Crystal, Symmetry, Method, εs
Ba4 Cd4 Ce1 Li1 P7, "R3m, No. 160", ML-r2SCAN meta-GGA, 23.8